A fitted model's guesses (not simulated directly)

[ML-r2SCAN meta-GGA] F5 Fe1 Ga1 (No. 15) (remark: without LO-TO splitting): maximum zone-center phonon frequency (no LO-TO splitting) = 623 cm⁻¹
[ML-r2SCAN meta-GGA] InGaAs₂(110) with a NbCr₂ overlayer: interfacial energy γ = 0.7 J/m²
[ML-r2SCAN meta-GGA] Al1 Mn1 Ti1 V1 (No. 4): predicted energy band gap = 0.0 eV
[ML-r2SCAN meta-GGA] Ca6 N14 Ta5 Ti3 (No. 166): formation enthalpy = -1.5 eV/atom
[ML-r2SCAN meta-GGA] Au4 Ta1 (No. 62), V(Au)⁰ defect, Au-rich: E_f = 0.7 eV
[ML-r2SCAN+rVV10] glassy La–Al–Si–Se (33 at.% La, 28 at.% Al, 22 at.% Si and 17 at.% Se) (remark: a learned potential made the glass): elastic modulus = 64 GPa
[ML-r2SCAN meta-GGA] InP(100) with a TiZn₂ overlayer: interfacial energy γ = 0.2 J/m²
[ML-r2SCAN+rVV10] Pb₂ZrTiO₆(100) [perovskite (110)]/hexagonal MoO₂(0001) interface (remark: this method failed a lab check): interfacial work of separation = 0.4 J/m²